CuCr2O7 (P21), (001) surface by an ML model of the study of adsorption in HSE06 (starting from r²SCAN's structures) → Ead of Cl using HSE06 1.45 eV
NpRh7 (Fm-3m), (111) surface by ML-r2SCAN → r²SCAN adsorption energy of F -1.02 eV
Mo15N8O6 (P6/mmm), (10-10) surface by ML-r2SCAN → r²SCAN adsorption energy of H -1.11 eV
Nb18Al6Ni21Ru (R-3m), (0001) surface by ML-r2SCAN → r²SCAN adsorption energy of H -0.75 eV
La3Rh7Cu2 (R-3m), (10-14) surface by ML-RPBE → adsorption energy of atomic oxygen at the GGA-RPBE level -0.95 eV
PdRuAs (110) surface (Ima2) by ML-RPBE → adsorption energy of atomic hydrogen at the GGA-RPBE level -0.38 eV
BaLa₂PdO₅ (101) surface (P4/mbm) by an ML model of the study of adsorption in HSE06 (starting from r²SCAN+rVV10's structures) → adsorption energy E_ads of CO calculated with the HSE06 hybrid functional -1.75 eV
Te14Pd40Ru (Fm-3m), (111) surface by an ML model of the study of adsorption in HSE06+D4 (starting from r²SCAN's structures) → HSE06-D4 adsorption energy of CO -2.03 eV
Ba2YScS5 (Cmc21), (310) surface by an ML model of the study of adsorption in HSE06+D4 (starting from r²SCAN+rVV10's structures) → ΔE_H* (HSE06+D4) 0.69 eV
CaLa₂Al₆ (112̄1) surface (P6/mmm) by ML-RPBE → adsorption energy of atomic hydrogen at the GGA-RPBE level -0.54 eV
MoHg₇P₁₂N (101̄0) surface (P6₃) by ML-RPBE → CO adsorption energy (RPBE) -0.35 eV
CuTi₆N₄ (010) surface (Cmcm) by an ML model of the study of adsorption in HSE06 (starting from r²SCAN's structures) → adsorption energy E_ads of NH₃ calculated with the HSE06 hybrid functional -1.20 eV
Pt3Bi4Se2 (P31m), (0001) surface by ML-r2SCAN → r²SCAN adsorption energy of CO -0.21 eV
BaAgAl₃ (101) surface (I4mm) by ML-RPBE → adsorption energy of atomic hydrogen at the GGA-RPBE level -0.32 eV
Co₈Ga₇Ge₅ (1̄11) surface (P1) by ML-RPBE → adsorption energy of atomic chlorine at the GGA-RPBE level -0.88 eV
Sc₈Cu₂Au (100) surface (C2/m) by ML-r2SCAN → r²SCAN adsorption energy of F -3.42 eV
FeVTe (110) surface (F4̄3m) by ML-BEEF-vdW, on RPBE's structures → E_ads(Cl) from BEEF-vdW -1.86 eV
Mn₂Ni₃Ga (110) surface (Cmmm) by ML-r2SCAN → r²SCAN adsorption energy of H -0.65 eV
Y₂Mg₁₁Sc₄In₅Pd₆ (110) surface (Cm) by ML-RPBE → adsorption energy of atomic hydrogen at the GGA-RPBE level -0.53 eV
Cu₂Al₃Pd (111) surface (Pn3̄m) by ML-RPBE → adsorption energy of atomic hydrogen at the GGA-RPBE level -0.06 eV
K₂Ni₂Pt₂FeAs₃ (100) surface (Pmma) by an ML model of the study of adsorption in HSE06+D4 (starting from r²SCAN's structures) → HSE06-D4 adsorption energy of CH₃ 0.57 eV
Ca₃Co₄Ge₄ (121) surface (Immm) by ML-RPBE → CO adsorption energy (RPBE) -1.75 eV
TmFeN2 (Amm2), (100) surface by an ML model of the study of adsorption in HSE06+D4 (starting from r²SCAN+rVV10's structures) → ΔE_S* (HSE06+D4) -1.50 eV
SiRu3 (P63/mmc), (0001) surface by ML-RPBE → adsorption energy of atomic hydrogen at the GGA-RPBE level -0.47 eV